Crystal	Space group	System	Functional	Remark	Result
Sr<sub>2</sub>AlGaPd<sub>3</sub>	R3m	-	ML-r2SCAN	-	Drude plasma energy ħΩ_p 4.44 eV
amorphous In42Zn40Sn18 oxide	-	-	ML-r²SCAN+rVV10	a learned potential made the glass	Young's modulus 108 GPa
hexagonal Nd(0001)/rhombohedral PdCoO<sub>2</sub>(01-12) junction	-	-	ML-r²SCAN+rVV10	this method failed a lab check	interface separation energy 3.56 J/m²
Ti<sub>21</sub>Mn<sub>5</sub>Mo<sub>14</sub>IrPd<sub>7</sub>	P3	-	ML-r2SCAN	-	bulk modulus 171 GPa
LaIrZn<sub>11</sub>	C2/m	-	ML-r2SCAN	-	Drude plasma energy ħΩ_p 4.19 eV
C<sub>3</sub>H<sub>6</sub>N<sub>8</sub>Na<sub>2</sub>O<sub>4</sub>	P-1	one hydrogen and one carbon atom with their lattice sites swapped, charge: 0	ML-r2SCAN	-	energy cost of swapping two nearby atoms 0.96 eV
monolayer WSSe (S side down) on CoSi2(110)	-	-	ML-r²SCAN+rVV10	-	ideal work of separation (unrelaxed) 0.57 J/m²
Mn3ScO6	Ia-3	-	ML-HSE06	-	clamped-ion dielectric permittivity ε(∞) 4.95
Ti<sub>6</sub>NiC<sub>4</sub>	Cmcm	-	ML-r2SCAN	-	intrinsic resistivity at 300 K 34.7 micro-ohm cm
CoSc<sub>3</sub>Se<sub>6</sub>	P6<sub>3</sub>22	one scandium and one cobalt atom with their lattice sites swapped, charge: 0	ML-r2SCAN	-	energy cost of swapping two nearby atoms 0.78 eV
bilayer of Ni<sub>2</sub>CrTe<sub>2</sub>	-	-	ML-r²SCAN+rVV10	this method failed a lab check	separation work 0.396 J/m²
Er<sub>2</sub>SiO<sub>4</sub>S	C2/m	-	ML-HSE06	-	clamped-ion dielectric permittivity ε(∞) 4.12
wurtz-stannite Cu<sub>2</sub>MnSiS<sub>4</sub>	-	V<sub>Cu</sub> migration, ion charge: 1, path: the easiest	ML-HSE06 on a learned potential's paths	-	E<sub>mig</sub> 0.81 eV
Sc<sub>3</sub>RhAg	Cmcm	-	ML-r2SCAN	-	estimated band gap 0.00 eV
Sr<sub>3</sub>Si<sub>2</sub>As<sub>4</sub>	C2/c	-	ML-r2SCAN	-	r2SCAN electronic dielectric constant 8.4
Mg<sub>2</sub>OTe (011)	Pmmn	-	ML-r2SCAN	-	ionization potential 5.19 eV
Mn<sub>7</sub>C	Pnma	-	ML-PBEsol	-	intrinsic resistivity at 300 K 152 micro-ohm cm
Mg<sub>5</sub>Ga<sub>4</sub>Al<sub>4</sub>	I4/m	-	ML-r2SCAN	-	bulk modulus 60 GPa
a-Sc0.5Si0.34Al0.16O1.15N0.34	-	-	ML-r2SCAN	a learned potential made the glass	estimated bandgap with tail states 3.26 eV
VFeSi<sub>2</sub>O<sub>7</sub>	C2	-	ML-r²SCAN+U	-	effective mass of electrons 20.2 m_e
ScIn<sub>6</sub>WN<sub>9</sub>	Cmcm	at 300 K	ML-r2SCAN	-	isotopically pure lattice thermal conductivity 20.8 W/mK
1L-ZrS<sub>3</sub> contacted by PdBi<sub>2</sub>	-	-	ML-r²SCAN+rVV10	-	ideal work of separation (unrelaxed) 0.36 J/m²
NaScLu<sub>4</sub>O<sub>8</sub>	P2/m	-	ML-r²SCAN+U	-	elastic shear modulus 58 GPa
Ru<sub>4</sub>O<sub>9</sub> (001)	C2/c	-	ML-r2SCAN	-	vacuum work function 5.98 eV
MgAlON	Pca2<sub>1</sub>	-	ML-r²SCANh	without LO-TO splitting	top zone-centre optical mode 779 cm⁻¹
AuAl<sub>2</sub> on Ga<sub>2</sub>AsP(001)	-	-	ML-r2SCAN	-	interfacial energy 0.94 J/m²
TaPdF<sub>7</sub>	P2<sub>1</sub>/c	-	ML-r²SCAN+rVV10	-	elastic shear modulus 17.5 GPa
RhSnCl<sub>5</sub>	P2<sub>1</sub>	Mn<sub>Sn</sub>	an ML model of the study of a defect (r²SCAN+rVV10, against HSE06's band edges)	further charges may be stable	ΔH<sub>f</sub> of the defect at E<sub>F</sub> = E<sub>VBM</sub> + E<sub>g</sub>/2 in its most favorable growth limit 0.67 eV
monolayer MoSSe (S side down) on Fe(110)	-	-	ML-r²SCAN+rVV10 with HSE06 band edges	this method failed a lab check	Φ<sub>Bn</sub> 0.63 eV
KBa<sub>4</sub>Sb<sub>3</sub>O (100)	I4/mcm	-	ML-r²SCAN+rVV10	-	γ<sub>surf</sub> 0.55 J/m²
SnV gate on amorphous SiO<sub>2</sub>	-	-	ML-r2SCAN	a learned potential made the glass	work of separation W<sub>sep</sub> without relaxation 0.06 J/m²
SeS	P3121	(10-10) surface	ML-r²SCAN+D4	-	γ<sub>surf</sub> 0.13 J/m²